Machine-learning estimates, not calculations

Compound & Theory & Remark & Work of separation [J/m²] \\
\hline
bcc Nb(110) grown on hexagonal Ta3AlC2(0001) & ML-r2SCAN+rVV10 & - & 5.36 \\
anti-ThCr2Si2-type Gd2BiO2(001) grown on fcc Au(100) & ML-r2SCAN+rVV10 & - & 2.73 \\
hexagonal Ti2InN(0001) grown on cubic NaCl(100) & ML-r2SCAN+rVV10 & this method failed a lab check: work of separation & 0.49 \\
orthorhombic NbB(010) grown on tetragonal FePt(001) & ML-r2SCAN+rVV10 & - & 4.4 \\
hexagonal Ru(10-11) grown on hcp Os(0001) & ML-r2SCAN+rVV10 & - & 6.33 \\
P42/mnm SnO2(100) on Immm Na2PtO2(010) & ML-r2SCAN+rVV10 & - & 1.14 \\
P63/mmc ZrNi3(0001) on Fd-3m LiGa(111) & ML-r2SCAN+rVV10 & - & 1.84 \\
cubic RuAl(100) grown on cubic TiW(100) [bcc (100)] & ML-r2SCAN+rVV10 & - & 5.9 \\
Fm-3m Ag(100) on P21/c ZrO2(111) & ML-r2SCAN+rVV10 & this method failed a lab check: work of separation & 0.71 \\
cubic LaSe(100) grown on tetragonal TaMoN(001) & ML-r2SCAN+rVV10 & - & 1.2 \\
tetragonal CuAl2(101) grown on perovskite NdRhO3(001) & ML-r2SCAN+rVV10 & this method failed a lab check: work of separation & 3.29 \\
chalcopyrite-type CuPN2(110) grown on hexagonal MgTe(10-10) & ML-r2SCAN+rVV10 & - & 0.78 \\
tetragonal WB(112) grown on cubic Sc3InN(100) & ML-r2SCAN+rVV10 & - & 4.16 \\
FeB-structured TiSi(001)–Ru(0001) interface & ML-r2SCAN+rVV10 & this method has passed no lab check, and failed one on pairs that react & 4.63 \\
fcc Co(100) grown on tetragonal BaS3(001) & ML-r2SCAN+rVV10 & this method failed a lab check: work of separation & 2.8 \\
tetragonal Zr3Te(100) grown on tetragonal BaMoO4(001) & ML-r2SCAN+rVV10 & this method failed a lab check: work of separation & 1.9 \\